These calculated values have been blurred a little, so none is exact

formula  symmetry  system  functional  remark  result
HfZrO4  Pc  La on Hf's site next to Ti on Hf's site, an ordered alloy  approximate HSE06  -  transition level for -1/-2 relative to the VBM 3.9 eV
monoclinic HfO2  -  lanthanum in place of one hafnium atom next to an extra, interstitial copper atom  approximate HSE06  -  thermodynamic 0/-2 level above the valence band 4.84 eV
alpha-quartz SiO2  P3221  C_Si-Li_i pair  approximate HSE06  C_Si–Li_i can rearrange into a lower defect; the host may rearrange around Li_i(-1)  association energy for C_Si(0) + Li_i(-1) → C_Si–Li_i(-1) 2.07 eV
MgO  Fm-3m  nearest-neighbour pair of the V_O defect and the F-on-O substitution  approximate HSE06  -  thermodynamic +2/+1 level above the valence band 2.7 eV
zinc-blende GaP  F-43m  complex of Cd replacing a Ga atom and a Mg atom occupying a Ga site  approximate HSE06  -  position of the -1/-2 level above the VBM 0.58 eV
zinc-blende ZnTe  -  Fe_i carrying total charge 0, unpaired electrons: 2  approximate r2SCAN  The search reached its limit of time before it had tried every likely hop, so a lower path is likelier than usual; By HSE06's final energies the form with 4 unpaired electrons is 0.06 eV lower, but its own barrier failed a test  long-range migration barrier (in all three dimensions) 0.25 eV
α-quartz GeO2  P3121  Y atom occupying a Ge site paired with an extra, interstitial H atom  approximate HSE06  the host may rearrange around Y_Ge–H_i(+2)  +2/+1 level, VBM-referenced 0.6 eV
silicon  -  P-on-Si substitution next to Bi occupying one Si site  approximate HSE06  -  +2/+1 level below the conduction band minimum 0.72 eV
cubic BN  -  S(i)^+2, unpaired electrons: 2  approximate r2SCAN  If the spin changes on the way, to 0 unpaired electrons, the barrier in r2SCAN could be as low as 4.10 eV; If the spin changes on the way, to 0 unpaired electrons, the barrier in HSE06 could be as low as 4.08 eV  kinetic barrier to long-range diffusion (in all three dimensions) 4.61 eV
4H-SiC  P63mc  S on C's site next to interstitial H  approximate HSE06  S_C–H_i(+3) is lower with its parts further apart  energy gain upon S_C(+2) + H_i(+1) → S_C–H_i(+3) -0.51 eV
wurtzite AlN  -  single Hf atom replacing Al directly beside the Ge-on-Al substitution  approximate HSE06  -  ε(-1/-2) − E_V 5.56 eV
cubic diamond (C)  -  C vacancy immediately neighbouring Al substituting for C  approximate HSE06  -  transition level above valence band (-1/-2) 2.65 eV